Sr8Sn2HN2 (R3m)
functional: ML-r²SCANh
electronic permittivity: 9.9

BeGaBO4 (R3)
functional: ML-r²SCAN+U and HSE06
electronic permittivity: 2.96

GaP6N11 (Cm)
functional: ML-r2SCAN meta-GGA
electronic permittivity by r2SCAN: 4.56

K2Zr4Mo3Si3O24 (Pna21)
functional: ML-r2SCAN meta-GGA
electronic permittivity: 3.19

PuTi3O8 (C222)
functional: ML-HSE06 hybrid DFT
electronic permittivity: 4.95

GePd2O6 (Cc)
functional: ML-r2SCAN meta-GGA
electronic permittivity: 8.3

WBe2Ge2O7 (Pnma)
functional: ML-r2SCAN meta-GGA
electronic permittivity: 4.40

LaSc15Ta16O64 (C2)
functional: ML-HSE06 hybrid DFT
electronic permittivity: 4.34

Sr4CeO6 (R-3c)
functional: ML-r²SCANh
electronic permittivity: 3.70

Ag5Dy4Si4O16F (I-4)
functional: ML-r2SCAN meta-GGA
electronic permittivity by r2SCAN: 3.79

Sr4SbNTe (Cmcm)
functional: ML-r²SCAN and r²SCAN+rVV10
electronic permittivity: 6.88

Ga24IrAl7N32 (P1)
functional: ML-r2SCAN meta-GGA
electronic permittivity by r2SCAN: 5.75